# A fitted model's guesses for real and hypothetical materials (not simulated directly)

Within ML-DFT-HSE06, C18H18Bi2Br6O4 (P-1) is found to have an estimated electronic band gap of 3.32 eV.